Surrogate-model predictions

[estimated r2SCAN+rVV10] Fm-3m ThN(111) on P42/mnm RuO2(100): ideal work of separation = 6.2 J m⁻²
[estimated r2SCAN+rVV10] Cmc21 WP2(111) on P63/mmc BN(0001) (remark: this method failed a lab check: work of separation): ideal work of separation = 0.3 J m⁻²
[estimated r2SCAN+rVV10] Na(110)/ZnAs2(010) interface (remark: this method failed a lab check: work of separation): ideal work of separation = 0.8 J m⁻²
[estimated r2SCAN+rVV10] WB(001)/RuIn3(001) interface (remark: this method failed a lab check: work of separation): ideal work of separation = 2.1 J m⁻²